Crystal, Space group, Case, Theory, Remark, Result
lead technetium fluoride (Pb2TcF8), C2/m, -, ML-G0W0 with spin-orbit coupling, -, estimated bandgap energy 5.00 eV
TiAl(101) on a Sn-terminated SrSnO3(010) substrate, -, -, ML-r2SCAN+rVV10 with HSE06 band edges, -, Schottky barrier Φ_n 0.09 eV
melt-quenched amorphous Ga16Al5As79 (at.%), -, -, ML-HSE06, a learned potential made the glass, estimated band gap E_g excluding band-tail states 1.92 eV
titanium manganese chromium sulfide (Ti3Mn3Cr6S16), R-3m, (0001)-oriented surface, ML-r2SCAN, -, ΔE_H* (r2SCAN) -0.09 eV
"Zr3In/Si(111) interface, with interfacial As", -, -, ML-r2SCAN, -, specific interface energy γ_i -0.51 J/m²
Si(111) (Fd-3m)/CsAuCl3(112) (I4/mmm) stack, -, -, ML-r2SCAN+rVV10, this method failed a lab check, work of separation per unit area 1.79 J/m²
sodium copper aluminum sulfide (NaCuAl2S4), I-42m, S self-interstitial, ML-r2SCAN with HSE06 band edges, further charges may be stable, (0/-1) CTL above the VBM 1.69 eV
"CaF2(110) (Fm-3m) on top of ZnGa2O4(100) (Fd-3m), coincidence cell 2", -, -, ML-r2SCAN+rVV10 with HSE06 band edges, -, valence band discontinuity ΔE_v (positive if higher in CaF2) -1.70 eV
"KTaO3/LaScO3 heterojunction, coherently strained to (001)-oriented BiInO3", -, -, an ML model of a dielectric-dependent hybrid with spin–orbit coupling, this method failed a lab check, conduction band discontinuity ΔE_c (positive if higher in LaScO3) 2.40 eV
Fm-3m HfC(100) on C2/c Nb2O5(100), -, -, ML-r2SCAN+rVV10 with HSE06 band edges, this method failed a lab check, Schottky barrier Φ_n 0.60 eV
V-Fe-Pt compound VFe2Pt3, P4/mmm, -, ML-r2SCAN, -, shear modulus 110 GPa
LaRhO3 (lanthanum rhodate), P2_1/m, -, ML-r2SCAN+rVV10, -, effective mass of electrons 1.59 m0
Sn3Hg5P2Se3S2, Cmme, -, ML-r2SCAN, -, incompressibility 35.4 GPa
Ni(001) on a ZnTiO3(10−14) substrate, -, -, ML-r2SCAN+rVV10, this method failed a lab check, interface separation energy 1.70 J/m²
nickel chromium fluoride (NiCrF6), R-3, evaluated at temperature T = 300 K, ML-r2SCAN+U, -, lattice thermal conductivity without isotope scattering 8.6 W/m·K
CsSb3O8, P21/c, (111) surface, ML-r2SCAN, -, E_vac − E_VBM 6.30 eV
C4H14Cl4CuN2, P2_1/c, -, ML-r2SCAN+rVV10, -, effective mass of electrons 11.2 m0
platinum germanide (Pt6Ge5), P2_1/m, "(Pt_Ge + Ge_Pt) defect complex, charge: 0", ML-r2SCAN, -, site-exchange energy for two neighboring atoms 1.52 eV
NiGeH (211), Pnma, -, ML-r2SCAN, -, E_vac − E_F 4.64 eV
Hf4C2TeS, P-6m2, -, ML-r2SCAN, -, estimated bandgap energy 0.00 eV
BaAu3GaS4, C2/m, -, ML-r2SCAN, -, optical dielectric constant 6.27
samarium protactinium oxide (SmPaO4), R-3m, "O vacancy hopping, ion charge: -2, path: the easiest", ML-r2SCAN on a learned potential's paths, -, migration energy ΔE_m 0.71 eV
Mg-Ti-Rh-Al compound MgTiRhAl, F-43m, evaluated at temperature T = 300 K, ML-r2SCAN, -, lattice thermal conductivity without isotope scattering 12.5 W/m·K
cobalt nickel germanide (Co2NiGe3), Cmmm, (201)-oriented surface, ML-r2SCAN, -, surface formation energy 1.47 J/m²
R-3m KErS2(10-14) on Fm-3m CoSi2(110), -, -, ML-r2SCAN+rVV10, this method failed a lab check, work of separation per unit area 0.95 J/m²
K2MoAs2O9, P21/c, -, ML-r2SCAN, -, incompressibility 31.2 GPa
"CaZr on an a-ZrO2 substrate, with 7 O/nm² at the interface", -, -, ML-r2SCAN, a learned potential made the glass; this method failed a lab check, eWF 3.52 eV
sodium zinc gallium oxide (NaZn2GaO4), I-42m, O monovacancy, ML-HSE06, further charges may be stable, (+1/0) CTL above the VBM 1.98 eV
LaC2/AlSb(001) interface, -, -, ML-r2SCAN with HSE06 band edges, this method failed a lab check, Schottky barrier Φ_n 0.60 eV
Na3MgCr2RhO10, P1, "Na vacancy hopping, ion charge: 2, path: the easiest", ML-HSE06 on a learned potential's paths, -, migration energy ΔE_m 0.70 eV
melt-quenched amorphous Si0.67Sc0.3La0.03O1.267N0.379, -, -, ML-HSE06, a learned potential made the glass, estimated band gap including tail states 4.46 eV
SrScRhS4, Pnma, -, ML-r2SCAN, -, "average LTC at 300 K excluding isotope scattering, from r2SCAN Boltzmann transport calculations 3.6 W/m·K"